Surrogate-model predictions

Q: What does surrogate HSE06 give for tantalum substituting for indium beside phosphorus in place of one indium atom in bixbyite In2O3 in Ia-3?
A: The binding energy (positive if they attract) (P_In(+2) + Ta_In(+2) → P_In–Ta_In(+4)) is -0.58 eV.

Q: What does surrogate HSE06 give for Pd at a site normally held by Si and Al substituting for Si side by side in diamond cubic Si in Fd-3m?
A: The binding energy at E_F = the valence band's top is 1.25 eV.

Q: What does ML-predicted HSE06 give for a Sr_Ga substitution beside aluminum in place of one gallium atom in zinc-blende GaP?
A: The binding energy (positive if they attract) (Al_Ga(0) + Sr_Ga(-1) → Al_Ga–Sr_Ga(-1)) is 0.07 eV.

Task: estimate the ML-HSE06 result for the first-neighbour pair formed by one Sc atom in place of a host Mg atom and C at a site normally held by Mg in rock-salt MgO.
Answer: binding energy associated with C_Mg(-2) + Sc_Mg(+1) → C_Mg–Sc_Mg(-1) 1.63 eV